Surrogate-model predictions

surrogate r2SCAN+rVV10 gives Bi(0001) (R-3m)/CaCrO4(110) (I41/amd) (remark: this method failed a lab check: work of separation) an ideal work of separation (W_sep) of 0.31 J/m2.

surrogate r2SCAN+rVV10 predicts that NbTe4(100) (P4/mcc)/LaS(100) (Fm-3m) has an ideal work of separation (W_sep) of 1.25 J/m2.

surrogate r2SCAN+rVV10 predicts that MgIn2S4(100) (Fd-3m)/BeS(100) (F-43m) has an ideal work of separation (W_sep) of 0.87 J/m2.

surrogate r2SCAN+rVV10 predicts that P63/mcm Ta5N6(0001) on P63mc BeO(10-10) (remark: this method failed a lab check: work of separation) has an ideal work of separation (W_sep) of 2.03 J/m2.

surrogate r2SCAN+rVV10 gives P63/mmc Ti(10-11) on Pnma Ru2Si(100) an ideal work of separation (W_sep) of 6.13 J/m2.

surrogate r2SCAN+rVV10 predicts that Hf(10-11) (P63/mmc)/CoGa(110) (Pm-3m) has an ideal work of separation (W_sep) of 3.91 J/m2.

surrogate r2SCAN+rVV10 predicts that Tm(0001) (P63/mmc)/Ni3N(10-11) (P6322) has an ideal work of separation (W_sep) of 4.45 J/m2.

surrogate r2SCAN+rVV10 predicts that Na2S(111) (Fm-3m)/AlSb(111)A (F-43m) has an ideal work of separation (W_sep) of 0.88 J/m2.

surrogate r2SCAN+rVV10 gives Cmcm Zr3AlN(001) on Immm Li2PdO2(011) (remark: this method failed a lab check: work of separation) an ideal work of separation (W_sep) of 1.93 J/m2.

surrogate r2SCAN+rVV10 predicts that I4/mcm W5Si3(100) on Fm-3m Th(100) has an ideal work of separation (W_sep) of 3.03 J/m2.

surrogate r2SCAN+rVV10 predicts that Ar(100) (Fm-3m)/InSe(0001) (P63/mmc) has an ideal work of separation (W_sep) of 0.12 J/m2.

surrogate r2SCAN+rVV10 predicts that Pm-3m Cu3Au(111) on P63/mmc Ti2AlC(0001) has an ideal work of separation (W_sep) of 4.11 J/m2.

surrogate r2SCAN+rVV10 gives SrTl(100) (Pm-3m)/AgScSe2(10-10) (P-3m1) (remark: this method failed a lab check: work of separation) an ideal work of separation (W_sep) of 1.65 J/m2.

surrogate r2SCAN+rVV10 predicts that P63/mmc Mg(10-10) on Fm-3m NiSi2(110) has an ideal work of separation (W_sep) of 1.71 J/m2.

surrogate r2SCAN+rVV10 gives Hf2Si(101) (I4/mcm)/Cu(111) (Fm-3m) an ideal work of separation (W_sep) of 3.21 J/m2.

surrogate r2SCAN+rVV10 gives Fm-3m Rh(100) on P6/mmm SrAg5(0001) an ideal work of separation (W_sep) of 3.15 J/m2.

surrogate r2SCAN+rVV10 gives MgPd(111) (Pm-3m)/ZnS(111)B (F-43m) (remark: this method failed a lab check: work of separation) an ideal work of separation (W_sep) of 1.74 J/m2.

surrogate r2SCAN+rVV10 gives Pm-3m MgPd(110) on F-43m BP(100) (remark: this method failed a lab check: work of separation) an ideal work of separation (W_sep) of 2.59 J/m2.

surrogate r2SCAN+rVV10 predicts that P63/mmc V2AlC(0001) on Fm-3m SnF3(100) (remark: this method failed a lab check: work of separation) has an ideal work of separation (W_sep) of 1.69 J/m2.

surrogate r2SCAN+rVV10 gives Ag3Sn(100) (Pmmn)/ScAlN2(100) (Pmc21) [wurtzite (11-20)] (remark: this method failed a lab check: work of separation) an ideal work of separation (W_sep) of 1.34 J/m2.

surrogate r2SCAN+rVV10 predicts that WB(001) (I41/amd)/MgB2(10-11) (P6/mmm) has an ideal work of separation (W_sep) of 3.57 J/m2.

surrogate r2SCAN+rVV10 gives Ge2Sb2Te5(0001) (P-3m1)/CaF2(110) (Fm-3m) an ideal work of separation (W_sep) of 0.27 J/m2.

surrogate r2SCAN+rVV10 gives TaAs2(10-1) (C2/m)/Al(100) (Fm-3m) an ideal work of separation (W_sep) of 1.48 J/m2.

surrogate r2SCAN+rVV10 gives Fe(100) (Im-3m)/MnO2(100) (P42/mnm) (remark: this method failed a lab check: work of separation) an ideal work of separation (W_sep) of 2.74 J/m2.

surrogate r2SCAN+rVV10 predicts that Nb(100) (Im-3m)/AgInTe2(001) (I-42d) (remark: this method failed a lab check: work of separation) has an ideal work of separation (W_sep) of 2.53 J/m2.

surrogate r2SCAN+rVV10 predicts that K2O(111) (Fm-3m)/YCuS2(001) (Pnma) has an ideal work of separation (W_sep) of 0.79 J/m2.

surrogate r2SCAN+rVV10 gives PtCoO2(0001) (R-3m)/FeP2(001) (Pnnm) (remark: this method failed a lab check: work of separation) an ideal work of separation (W_sep) of 5.02 J/m2.

surrogate r2SCAN+rVV10 predicts that Ir(100) (Fm-3m)/HoTe(100) (Fm-3m) has an ideal work of separation (W_sep) of 3.24 J/m2.

surrogate r2SCAN+rVV10 gives CrB4(100) (Pnnm)/Ti3Al(20-21) (P63/mmc) an ideal work of separation (W_sep) of 6.74 J/m2.

surrogate r2SCAN+rVV10 gives ZrH2(101) (I4/mmm)/VB2(10-11) (P6/mmm) an ideal work of separation (W_sep) of 3.01 J/m2.

surrogate r2SCAN+rVV10 gives SrAg5(0001) (P6/mmm)/PdCoO2(0001) (R-3m) an ideal work of separation (W_sep) of 3.48 J/m2.

surrogate r2SCAN+rVV10 gives Sc5Ge3(10-11) (P63/mcm)/HoRh(110) (Pm-3m) an ideal work of separation (W_sep) of 2.45 J/m2.